ML-r2SCAN+rVV10 gives C₁₀H₅F₂NO₂ in P1̄, No. 2 a CBM effective mass of 6.3 m_0.

ML-r2SCAN predicts that a neutral V_O center in As₂Bi₂O₁₀Ti in I4₁/amd, No. 141 (O-rich) has a defect formation enthalpy ΔHf of 2.15 eV.

ML-r2SCAN gives ordered Mo₁.₅W₀.₅Ni in Pmmm, No. 47 a G of 111 GPa.

ML-r2SCAN with hybrid band edges gives a 4H-SiC channel with an amorphous Ti₀.₅Ga₀.₅O₁.₂₇N₀.₃₂ dielectric (remark: a learned potential made the glass; this method failed a lab check) a barrier height for electrons going from the semiconductor to the insulator of -0.33 eV.

ML-r2SCAN+rVV10 gives CeScSnTe₄ in R3̄m, No. 166 a G of 17.7 GPa.

an ML model of a dielectric-dependent hybrid with spin–orbit coupling predicts that the β-Ga₂O₃/β-Al₀.₅In₀.₅GaO₃ heterojunction on a (2̄01) β-Al₀.₅Ga₁.₅O₃ substrate (remark: this method failed a lab check) has a barrier height for electrons going from the first layer to the second layer of 0.04 eV.

ML-r2SCAN predicts that CuP₂ScTa₄Te in R3̄, No. 148 has a predicted bandgap energy of 0.00 eV.

ML-r2SCAN gives Cu₇In₄Mg₂Pt₆Zr₂ in P4/mmm, No. 123 a G of 45.3 GPa.

ML-r2SCAN predicts that GaAl2BO6 in Pna21 has a CBM effective mass of 0.44 m_0.

ML-r2SCAN+rVV10 predicts that Br₁₀C₁₂O in P1̄, No. 2 has a CBM effective mass of 3.1 m_0.

ML-r2SCAN predicts that CoNb₃Ru in P4/nmm, No. 129 has a plasma energy ħω_p of 4.41 eV.

ML-r2SCAN+rVV10 with HSE06 band edges predicts that monoclinic Bi₂O₃ (101̄) on rhombohedral Al₄C₃ (0001) has a barrier height for holes going from the film to the substrate of -1.44 eV.

ML-HSE06, on the structure from r2SCAN predicts that O₇Re₂ in P1̄, No. 2 has an optical permittivity ε_opt of 3.30.

ML-r2SCAN predicts that BaPt₂Zn₂Zr in P3̄m1, No. 164 has a formation enthalpy of -0.79 eV atom⁻¹.

ML-r2SCAN predicts that a (112̄0)-oriented surface of Ag₃Ir₂Sn in R32, No. 155 has a ΔE_HCOO* (r2SCAN) of -1.70 eV.

ML-r2SCAN+U gives Cd₁₅Co₂K₂Ni₁₃O₃₂ in Cm, No. 8 a compression modulus of 153 GPa.